AlP₀.₆₈₇₅As₀.₃₁₂₅/AlP₀.₁₈₇₅As₀.₈₁₂₅ heterojunction on GaAs(001) by ML-HSE06+SOC (remark: this method failed a lab check) => band offset CBM(AlAs₀.₈₁₂₅P₀.₁₈₇₅) − CBM(AlAs₀.₃₁₂₅P₀.₆₈₇₅) 0.2 eV
Al₀.₆₂₅In₀.₃₇₅Sb/In₀.₁₈₇₅Al₀.₂₅Ga₀.₅₆₂₅Sb heterojunction on GaSb(001) by ML-HSE06+SOC (remark: this method failed a lab check) => band offset CBM(In₀.₁₈₇₅Al₀.₂₅Ga₀.₅₆₂₅Sb) − CBM(In₀.₃₇₅Al₀.₆₂₅Sb) -0.3 eV
In0.25Al0.75N/Al0.125Ga0.875N on GaN(0001) by ML-HSE06+SOC (remark: this method failed a lab check) => band offset CBM(Al₀.₁₂₅Ga₀.₈₇₅N) − CBM(In₀.₂₅Al₀.₇₅N) 0.1 eV
Al₀.₉₃₇₅In₀.₀₆₂₅P/Ga₀.₁₈₇₅Al₀.₈₁₂₅As heterojunction on GaAs₀.₈₇₅P₀.₁₂₅(110) by ML-HSE06+SOC (remark: this method failed a lab check) => band offset CBM(Al₀.₈₁₂₅Ga₀.₁₈₇₅As) − CBM(In₀.₀₆₂₅Al₀.₉₃₇₅P) 0.3 eV
In0.75Al0.25As0.75Sb0.25/GaSb on InP(110) by ML-HSE06+SOC (remark: this method failed a lab check) => band offset CBM(GaSb) − CBM(In₀.₇₅Al₀.₂₅As₀.₇₅Sb₀.₂₅) 0.4 eV
GaAs/Al0.375Ga0.625As on GaSb(001) by ML-HSE06+SOC (remark: this method failed a lab check) => band offset CBM(Al₀.₃₇₅Ga₀.₆₂₅As) − CBM(GaAs) 0.4 eV
In₀.₁₂₅Al₀.₆₂₅Ga₀.₂₅N/In₀.₁₂₅Al₀.₅₆₂₅Ga₀.₃₁₂₅N heterojunction on GaN(10−10) by ML-HSE06+SOC (remark: this method failed a lab check) => band offset CBM(In₀.₁₂₅Al₀.₅₆₂₅Ga₀.₃₁₂₅N) − CBM(In₀.₁₂₅Al₀.₆₂₅Ga₀.₂₅N) -0.1 eV
GaP0.3125Sb0.6875/AlAs on GaAs0.1875Sb0.8125(001) by ML-HSE06+SOC (remark: this method failed a lab check) => band offset CBM(AlAs) − CBM(GaP₀.₃₁₂₅Sb₀.₆₈₇₅) 0.0 eV
Ga₀.₅In₀.₅As/AlAs heterojunction on In₀.₁₂₅Ga₀.₈₇₅As(001) by ML-HSE06+SOC (remark: this method failed a lab check) => band offset CBM(AlAs) − CBM(In₀.₅Ga₀.₅As) 0.5 eV
Al₀.₁₈₇₅In₀.₈₁₂₅As/Al₀.₉₃₇₅In₀.₀₆₂₅As heterojunction on AlSb(001) by ML-HSE06+SOC (remark: this method failed a lab check) => band offset CBM(In₀.₀₆₂₅Al₀.₉₃₇₅As) − CBM(In₀.₈₁₂₅Al₀.₁₈₇₅As) 0.6 eV
Al₀.₆₂₅In₀.₃₇₅P/Ge₀.₉₆₈₇₅Si₀.₀₃₁₂₅ heterojunction on GaAs(110) by ML-HSE06+SOC (remark: this method failed a lab check) => band offset CBM(Si₀.₀₃₁₂₅Ge₀.₉₆₈₇₅) − CBM(In₀.₃₇₅Al₀.₆₂₅P) -0.1 eV
Ga₀.₆₂₅In₀.₃₇₅As/In₀.₄₃₇₅Ga₀.₅₆₂₅As₀.₈₁₂₅P₀.₁₈₇₅ heterojunction on AlSb(001) by ML-HSE06+SOC (remark: this method failed a lab check) => band offset CBM(In₀.₄₃₇₅Ga₀.₅₆₂₅As₀.₈₁₂₅P₀.₁₈₇₅) − CBM(In₀.₃₇₅Ga₀.₆₂₅As) 0.1 eV